Estimates, from a fitted model

For each compound: ML-estimated formation enthalpy [eV/atom]; ML-estimated shear modulus G [GPa]
antimony pentafluoride is -2.26 14
cesium tetrachloroaurate is -1.09 4.9
Gd2SnSe5 is -1.47 30
BaOs is 0.17 15
Zr$_{5}$In$_{3}$ is -0.42 47
Sr$_{2}$TaNO$_{3}$ is -2.78 80
Br4Sn5 is -0.57 10
In$_{2}$W$_{3}$ is 0.19 74
Rb$_{2}$NaLaCl$_{6}$ is -2.44 9
In$_{2}$Ho is -0.55 32
Si$_{0.87}$Ge$_{0.13}$ is -0.05 61
HgOCl is -0.46 11
TePdCl$_{6}$ is -0.65 7.0
Gd$_{2}$Hf$_{2}$S$_{7}$ is -2.05 42
Ti$_{3}$Pb$_{4}$ is -0.19 35
Sm3SbO7 is -3.23 80